Estimates for ideal, clean interfaces

compound  functional  remark  work of separation [J/m²]
corundum-structured Ga₂O₃ (11−20) covered by Fe (110)  ML-estimated r²SCAN+rVV10  this method failed a lab check: a work of adhesion's change between two substrates  2.2
P-6m2 LiPd(0001) on Im-3m Nb(111)  ML-estimated r²SCAN+rVV10  -  3.6
Mg (0001) on top of LaRh (010)  ML-estimated r²SCAN+rVV10  -  1.3
Cr₂AlC (10-10) on top of Ta₃B₂ (110)  ML-estimated r²SCAN+rVV10  -  3.5
Fd-3m PrPt2(110) on Pm-3m CuAu3(110)  ML-estimated r²SCAN+rVV10  -  3.2
SiSe₂ (110) on top of BaCu₂O₂ (001)  ML-estimated r²SCAN+rVV10  -  0.7
NaCl (110) on top of monoclinic Al₂O₃ (100)  ML-estimated r²SCAN+rVV10  -  0.5
Ti₂GaN (10-10) on top of OsSb₂ (010)  ML-estimated r²SCAN+rVV10  this method failed a lab check: work of separation  1.6
RuO₂ (100) covered by NiAl (110)  ML-estimated r²SCAN+rVV10  this method has passed no lab check, and failed one on pairs that react  2.9
Fm-3m Al(111) on Cmcm YSi(001)  ML-estimated r²SCAN+rVV10  -  1.7
NbIr₃ (111) on top of CaF₂ (110)  ML-estimated r²SCAN+rVV10  this method failed a lab check: work of separation  0.8
TaSe₃ (10-1) on top of BaAg₅ (0001)  ML-estimated r²SCAN+rVV10  -  1.1
SrMg (110) on top of BaSnO₃ (100)  ML-estimated r²SCAN+rVV10  this method failed a lab check: work of separation  2.5
Nb₃Sn (100) on top of monoclinic HfZrO₄ (001) [ferroelectric hafnia (100)]  ML-estimated r²SCAN+rVV10  this method failed a lab check: work of separation  2.4
AgInTe₂ (110) on top of RuSi (110)  ML-estimated r²SCAN+rVV10  -  1.6
NbC (100) on top of NiSi₂ (110)  ML-estimated r²SCAN+rVV10  -  1.7
Al-terminated Ti₂AlN (0001) covered by Hf (0001)  ML-estimated r²SCAN+rVV10  this method has passed no lab check, and failed one on pairs that react  3.6
Pd₃Te₂ (110) on top of Ca₂Sn (001)  ML-estimated r²SCAN+rVV10  this method failed a lab check: work of separation  1.8
PtGe₂ (010) on top of NbP (001)  ML-estimated r²SCAN+rVV10  -  3.1
ThN (100) on top of Zr (10-10)  ML-estimated r²SCAN+rVV10  -  2.6
I4/m Ti5Se4(110) on Pna21 MgGeN2(100)  ML-estimated r²SCAN+rVV10  this method failed a lab check: work of separation  1.4
diamond-structured C (001) covered by Re (0001)  ML-estimated r²SCAN+rVV10  this method failed its lab check  4.5
Bi₂Se₃ (0001) on top of Sb₂Te₂Se (0001)  ML-estimated r²SCAN+rVV10  -  0.3
monoclinic ZrO₂ (11-1) on top of BAs (100)  ML-estimated r²SCAN+rVV10  -  1.6
HfC (100) on top of Si₂N₂O (010)  ML-estimated r²SCAN+rVV10  this method failed a lab check: work of separation  2.8
Fm-3m Ag(110) on Fm-3m PbTe(111)  ML-estimated r²SCAN+rVV10  this method failed a lab check: work of separation  0.9
MnSe (100) on top of Sr₄As₂O (001)  ML-estimated r²SCAN+rVV10  -  0.8
BaCl₂ (001) on top of CdTe (111)B  ML-estimated r²SCAN+rVV10  -  0.5
I4/mmm In(001) on P-3m1 HfS2(0001)  ML-estimated r²SCAN+rVV10  this method failed a lab check: work of separation  0.5
Na₂PtO₂ (001) on top of Bi₂S₃ (100)  ML-estimated r²SCAN+rVV10  -  0.4
P63/mmc Hf(10-11) on I-42d ZnSnSb2(100)  ML-estimated r²SCAN+rVV10  this method failed a lab check: work of separation  2.3
VNi₃ (112) on top of NiAl (110)  ML-estimated r²SCAN+rVV10  -  4.2